ML-r2SCAN predicts that Hf6AlFe4Au4 (P-3m1) has a volume-specific absorption cross-section σ_abs/V of a small sphere in H₂O (400–700 nm) of 13.9 μm²/μm³.
ML-r2SCAN+U gives Nb2Co3BiP6O24 (P-3m1) a shear wave velocity of 3.54 km s⁻¹.
ML-r2SCAN+rVV10 gives KSrYCl6 (P-31c) a predicted E_g^dir of 5.82 eV.
ML-r2SCAN+rVV10 shifted to the HSE06 gap predicts that C11H8BrN3O (P-1) has a predicted absorption onset energy minus bandgap of 0.065 eV.